Estimates for ideal, clean interfaces

estimated r2SCAN+rVV10 predicts that Pm-3m HoTl(110) on Cmcm BaZnOS(110) (remark: this method failed a lab check: work of separation) has a work of separation of 2.2 J/m².
estimated r2SCAN+rVV10 predicts that NiGe(001)/Ti3O(0001) has a work of separation of 4 J/m².
estimated r2SCAN+rVV10 gives ScPt3(100)/fcc Co(111) a work of separation of 3.9 J/m².
estimated r2SCAN+rVV10 gives Mg2NF(001)/Li2AgSb(100) a work of separation of 0.9 J/m².
estimated r2SCAN+rVV10 gives F-43m BeSe(110) on Pnma Ca2GeO4(010) a work of separation of 1.5 J/m².
estimated r2SCAN+rVV10 gives Im-3m Fe(100) on Pm-3m NdHg(110) a work of separation of 2.7 J/m².
estimated r2SCAN+rVV10 gives P63/mmc Tl(10-11) on Ccce AuSn4(010) a work of separation of 0.8 J/m².
estimated r2SCAN+rVV10 predicts that Nb2B3(010)/Ti5Si4(100) has a work of separation of 4 J/m².
estimated r2SCAN+rVV10 predicts that I4/mcm TlSe(100) on R-3m KLaTe2(0001) has a work of separation of 0.3 J/m².
estimated r2SCAN+rVV10 predicts that Pnma ZrPtGe(001) on Cm B4C(010) (remark: this method failed a lab check: work of separation) has a work of separation of 3.7 J/m².
estimated r2SCAN+rVV10 gives LaRh(010)/tetragonal HfO2(001) (remark: this method failed a lab check: work of separation) a work of separation of 1.2 J/m².
estimated r2SCAN+rVV10 predicts that Hf2S(10-12)/TiN(100) has a work of separation of 2.2 J/m².
estimated r2SCAN+rVV10 predicts that P4/mmm TiAl(101) on I4/mcm W5Si3(110) has a work of separation of 4.1 J/m².
estimated r2SCAN+rVV10 predicts that PtTe2(0001)/GaP(111)B (remark: this method failed a lab check: work of separation) has a work of separation of 0.5 J/m².
estimated r2SCAN+rVV10 predicts that ScTaO4(110)/Na2S5(001) has a work of separation of 0.6 J/m².
estimated r2SCAN+rVV10 predicts that Sb(0001)/PrMg(110) has a work of separation of 1.2 J/m².
estimated r2SCAN+rVV10 predicts that InN(10-10)/AlNbO4(20-1) has a work of separation of 0.8 J/m².
estimated r2SCAN+rVV10 predicts that Tc(0001)/BeS(110) (remark: this method failed a lab check: work of separation) has a work of separation of 1.6 J/m².
estimated r2SCAN+rVV10 gives the interface between Ir(001) and Ti-terminated CaTiO3(010) (orthorhombic perovskite structure) (remark: this method failed a lab check: a work of adhesion's change between two substrates) a work of separation of 2.1 J/m².
estimated r2SCAN+rVV10 gives Pm-3n Nb3Sn(100) on C2221 Y3TaO7(010) (remark: this method failed a lab check: work of separation) a work of separation of 1.7 J/m².
estimated r2SCAN+rVV10 gives Ta4N5(001)/SmRh(100) a work of separation of 3.6 J/m².
estimated r2SCAN+rVV10 gives HfRu(110)/TiO2(101) (I41/amd) (remark: this method failed a lab check: work of separation) a work of separation of 2.2 J/m².
estimated r2SCAN+rVV10 predicts that VNi3(112)/Si2N2O(010) (remark: this method failed a lab check: work of separation) has a work of separation of 3 J/m².
estimated r2SCAN+rVV10 predicts that ZrSi(001)/AlGaN2(010) [wurtzite (10-10)] (remark: this method failed a lab check: work of separation) has a work of separation of 2.8 J/m².
estimated r2SCAN+rVV10 predicts that MgPd(100)/ZrAl3(001) has a work of separation of 3.8 J/m².
estimated r2SCAN+rVV10 predicts that P-31m Ta2N(11-2-1) on I4/mmm TiH2(101) has a work of separation of 3.3 J/m².
estimated r2SCAN+rVV10 gives RuB2(100)/LaRu2(111) a work of separation of 3.4 J/m².
estimated r2SCAN+rVV10 predicts that Hf2Si(211)/Yb(100) has a work of separation of 2.1 J/m².
estimated r2SCAN+rVV10 gives the interface between Pt(001) and Li2SiO3(100) (lithium metasilicate structure) (remark: this method failed a lab check: a work of adhesion's change between two substrates) a work of separation of 0.6 J/m².
estimated r2SCAN+rVV10 gives the interface between Pt(001) and KBr(001) (rock salt structure) (remark: this method failed a lab check: a work of adhesion's change between two substrates) a work of separation of 0.7 J/m².
estimated r2SCAN+rVV10 predicts that TiSi2(010) (Fddd)/Li(110) has a work of separation of 1.8 J/m².
estimated r2SCAN+rVV10 gives the interface between CuZn(110) and Na2O(110) (antifluorite structure) (remark: this method failed a lab check: a work of adhesion's change between two substrates) a work of separation of 1.4 J/m².